According to ML-r2SCAN, a film of YRh₂ on GaP(001) has an interfacial energy per unit area (γ_int) of -0.1 J m-2.